{"formula": "NaSbO3/Ba0.5Ca0.5HfO3 on NdGaO3(001)", "xc": "an ML model of a dielectric-dependent hybrid + spin-orbit coupling", "remark": "this method failed a lab check", "conduction band offset of Ba0.5Ca0.5HfO3 with respect to NaSbO3 [eV]": 2.97}
{"formula": "β-AlGa0.75In0.25O3/β-Al0.25In0.25Ga1.5O3 heterojunction (substrate: β-Al0.75Ga1.25O3(010))", "xc": "an ML model of a dielectric-dependent hybrid + spin-orbit coupling", "remark": "this method failed a lab check", "conduction band offset of β-Al0.25In0.25Ga1.5O3 with respect to β-AlIn0.25Ga0.75O3 [eV]": -0.66}
{"formula": "β-Al1.25In0.25Ga0.5O3/β-Ga1.25Al0.75O3 heterojunction (substrate: β-Ga2O3(001))", "xc": "an ML model of a dielectric-dependent hybrid + spin-orbit coupling", "remark": "this method failed a lab check", "conduction band offset of β-Al0.75Ga1.25O3 with respect to β-Al1.25In0.25Ga0.5O3 [eV]": -0.03}
{"formula": "β-AlGaO3/β-AlGa0.5In0.5O3 heterojunction (substrate: β-Al1.25Ga0.75O3(010))", "xc": "an ML model of a dielectric-dependent hybrid + spin-orbit coupling", "remark": "this method failed a lab check", "conduction band offset of β-AlIn0.5Ga0.5O3 with respect to β-AlGaO3 [eV]": -1.26}
{"formula": "Pb0.5Ca0.5HfO3/KNbO3 heterojunction (substrate: PrScO3(001))", "xc": "an ML model of a dielectric-dependent hybrid + spin-orbit coupling", "remark": "this method failed a lab check", "conduction band offset of KNbO3 with respect to Ca0.5Pb0.5HfO3 [eV]": -2.42}
{"formula": "β-AlGa0.5In0.5O3/β-Al0.25In0.5Ga1.25O3 heterojunction (substrate: β-Al1.25In0.25Ga0.5O3(010))", "xc": "an ML model of a dielectric-dependent hybrid + spin-orbit coupling", "remark": "this method failed a lab check", "conduction band offset of β-Al0.25In0.5Ga1.25O3 with respect to β-AlIn0.5Ga0.5O3 [eV]": -0.32}
{"formula": "Ca0.5Pb0.5Zr0.75Sn0.25O3/LaInO3 heterojunction (substrate: SrZr0.25Hf0.75O3(001))", "xc": "an ML model of a dielectric-dependent hybrid + spin-orbit coupling", "remark": "this method failed a lab check", "conduction band offset of LaInO3 with respect to Ca0.5Pb0.5Zr0.75Sn0.25O3 [eV]": -0.29}
{"formula": "β-Al1.25In0.25Ga0.5O3/β-Al1.5In0.25Ga0.25O3 heterojunction (substrate: β-Ga2O3(001))", "xc": "an ML model of a dielectric-dependent hybrid + spin-orbit coupling", "remark": "this method failed a lab check", "conduction band offset of β-Al1.5In0.25Ga0.25O3 with respect to β-Al1.25In0.25Ga0.5O3 [eV]": 0.21}
{"formula": "β-Al1.25In0.5Ga0.25O3/β-Ga1.25Al0.75O3 heterojunction (substrate: β-Al0.5In0.25Ga1.25O3(−201))", "xc": "an ML model of a dielectric-dependent hybrid + spin-orbit coupling", "remark": "this method failed a lab check", "conduction band offset of β-Al0.75Ga1.25O3 with respect to β-Al1.25In0.5Ga0.25O3 [eV]": -0.11}
{"formula": "Sr0.5Ca0.5SnO3/CaSnO3 on BaHf0.25Ti0.75O3(001)", "xc": "an ML model of a dielectric-dependent hybrid + spin-orbit coupling", "remark": "this method failed a lab check", "conduction band offset of CaSnO3 with respect to Sr0.5Ca0.5SnO3 [eV]": 0.09}
{"formula": "Na0.5K0.5TaO3/KNb0.25Ta0.75O3 heterojunction (substrate: PbSnO3(001))", "xc": "an ML model of a dielectric-dependent hybrid + spin-orbit coupling", "remark": "this method failed a lab check", "conduction band offset of KTa0.75Nb0.25O3 with respect to K0.5Na0.5TaO3 [eV]": -0.34}
{"formula": "Ba0.5Pb0.5SnO3/KNbO3 on Ba0.5Pb0.5TiO3(001)", "xc": "an ML model of a dielectric-dependent hybrid + spin-orbit coupling", "remark": "this method failed a lab check", "conduction band offset of KNbO3 with respect to Ba0.5Pb0.5SnO3 [eV]": -0.38}